Rough figures, taken from calculations and perturbed at random

Task: estimate the approximate HSE06 result for a Ga_Al substitution beside C at an Al site in α-Al2O3.
Answer: transition level above valence band (+2/+1) 0.52 eV

Task: estimate the approximate HSE06 result for the Sr_Hf-Y_Hf pair in ferroelectric orthorhombic HfO2 (remark: the host may rearrange around Sr_Hf–Y_Hf(+1)).
Answer: location of ε(+1/0) above the valence band edge 0.6 eV